Neural-network predictions for real and hypothetical materials (not calculations)

- Pt2(OH)3Cl [P21/c, No. 14]: ML-r²SCAN electron effective mass 1.5 m₀